Approximate values from a learned model for real and hypothetical materials:

With ML-r²SCAN, we obtain for SrCr3Si (Pmmn) a predicted energy band gap of 0.0 eV.

Calculations on Sc2TiInN (P4/mmm) with ML-r²SCAN yield a bulk modulus of 123 GPa.

With ML-r2SCAN+rVV10, we obtain for a (211) slab of tetragonal RbAlTe2 (rubidium aluminum telluride) (I-42d, #122) a γ_surf of 0.4 J m-2.

With ML-r²SCAN, we obtain for Gd2GeO4Te (Pbcm) (at 300 K) a lattice thermal conductivity without isotope scattering of 2.6 W m⁻¹ K⁻¹.